Formula  Functional  Remark  Density (d) [g/cc]
amorphous Zn81Ga11Al8 oxide  ML-r²SCAN+rVV10  a learned potential made the glass  5.24
(Al₂O₃)₀.₃₈₉(TeO₂)₀.₄₃₁(TiO₂)₀.₁₈₁ glass  ML-r²SCAN+rVV10  a learned potential made the glass  4.18
amorphous Ge46In15S27Te12  ML-r²SCAN+rVV10  a learned potential made the glass  4.90
amorphous Ge71Hf20B9 oxide  ML-r²SCAN+rVV10  a learned potential made the glass  4.66